# Machine-learning estimates for real and hypothetical materials (not simulated directly)

ML-DFT-r2SCAN run on SrLaPt4 (F-43m) finished: CIE 1976 lightness = 79
ML-DFT-r2SCAN run on Au5CaY4 (P4/mmm) finished: CIE 1976 lightness = 70
ML-DFT-r2SCAN run on Al3Ba3Ga2 (P6_3/mmc) finished: CIE 1976 lightness = 77
ML-r²SCAN+rVV10 run on La4Ga12As9CN4 (Pm) finished: CIE 1976 lightness = 67
ML-DFT-r2SCAN run on LuMg2Zn6In3Pt3 (Cm) finished: CIE 1976 lightness = 84
ML-DFT-r2SCAN run on Mg5Pt6Ge (Immm) finished: CIE 1976 lightness = 80
ML-DFT-r2SCAN run on Ga2Mg2MnPd6Zn (R-3m) finished: CIE 1976 lightness = 78
ML-DFT-r2SCAN run on Ga2NiRh (P4/mmm) finished: CIE 1976 lightness = 73
ML-DFT-r2SCAN run on CuMoTi2 (P4/mmm) finished: CIE 1976 lightness = 80
ML-DFT-r2SCAN run on ZrSc2InSbPt (P3m1) finished: CIE 1976 lightness = 74
ML-DFT-r2SCAN run on Ga2YZn5 (Immm) finished: CIE 1976 lightness = 81
ML-DFT-r2SCAN run on Ca14Pd7Pt9Zn3 (F-43m) finished: CIE 1976 lightness = 79
ML-r²SCAN+rVV10 run on AgSn3Te4 (Cmmm) finished: CIE 1976 lightness = 84
ML-DFT-r2SCAN run on CdLa (Pmma) finished: CIE 1976 lightness = 81
ML-DFT-r2SCAN run on W2Ge5 (P4/mbm) finished: CIE 1976 lightness = 77
ML-DFT-r2SCAN run on Fe2Ti4Y3 (C2/m) finished: CIE 1976 lightness = 78
ML-DFT-r2SCAN run on Ca3In7Ni4 (Immm) finished: CIE 1976 lightness = 80
ML-DFT-r2SCAN run on Ir2RhSc2 (P-3m1) finished: CIE 1976 lightness = 79
ML-DFT-r2SCAN run on K2Ca2Ag3Pd12 (P63/mmc) finished: CIE 1976 lightness = 79
ML-r²SCAN+rVV10 run on La18Y6TiFe3As8 (P-62m) finished: CIE 1976 lightness = 74
ML-DFT-r2SCAN run on ScRu4ZnAl2 (R3) finished: CIE 1976 lightness = 74
ML-DFT-r2SCAN run on CaPdAgAl (I-4m2) finished: CIE 1976 lightness = 87
ML-DFT-r2SCAN run on Ag4Ca3Sc7 (C2/m) finished: CIE 1976 lightness = 78
ML-r²SCAN+rVV10 run on Au2CoO5 (Pbam) finished: CIE 1976 lightness = 65